Estimated by a model fitted to DFT

monoclinic HfO2, complex of a Nb_Hf substitution and interstitial Co | ML-predicted HSE06 (remark: shallow levels aren't counted) | energy of the +2/+1 transition above the valence band top: 3.39 eV
alpha-quartz SiO2 (P3221), Ga on Si's site next to Sc on Si's site | ML-estimated HSE06 (remark: shallow levels aren't counted) | charge transition level (0/-1) below the conduction band minimum: 6.26 eV
θ-Al2O3, germanium on the aluminum site paired with tungsten in place of one aluminum atom | ML-HSE06 (remark: shallow levels aren't counted) | +1/0 thermodynamic level below the CBM: 1.61 eV
monoclinic ZrO2 (P21/c), Y_Zr-Fe_i pair | ML-HSE06 | energy lowering upon pairing, Y_Zr(-1) + Fe_i(+2) → Y_Zr–Fe_i(+1): 0.61 eV
4H-SiC, nearest-neighbor pair of a H atom at an interstitial site and substitutional Y on the C sublattice | ML-estimated HSE06 (remark: shallow levels aren't counted) | ε(-1/-2) referenced to the valence band edge: 2.94 eV
cubic BN, vacancy on the B site beside Ca replacing a B atom | ML-predicted HSE06 | complex binding energy for total charge -2: 1.64 eV
C (Fd-3m), nearest-neighbour configuration of substitutional Au on the C site and Mg on the C sublattice | estimated HSE06 | energy gain upon Au_C(0) + Mg_C(0) → Au_C–Mg_C(0): 6.73 eV
hexagonal GaN, complex of Be in place of one Ga atom and an O atom at an interstitial site | ML-estimated HSE06 | energy lowering upon pairing, Be_Ga(0) + O_i(+1) → Be_Ga–O_i(+1): 1.66 eV
HfZrO4 (Pc), nearest-neighbour configuration of a single As atom replacing Zr and W occupying one Zr site, an ordered alloy | ML-HSE06 (remark: shallow levels aren't counted) | thermodynamic -4/-5 level above the valence band: 5.32 eV
cubic Y2O3, Ti_Y substitutional defect adjacent to the O interstitial | estimated HSE06 (remark: shallow levels aren't counted) | transition level above valence band (-2/-3): 5.61 eV
c-Si, Sb on Si's site next to interstitial Fe | estimated HSE06 (remark: shallow levels aren't counted) | +2/+1 level relative to the VBM: 0.34 eV